Estimates for ideal, clean interfaces

According to surrogate r2SCAN+rVV10, P63/mcm Zr5Si3(10-10) on Pm-3m ZrRh3(100) has a work of separation of 5.4 J/m².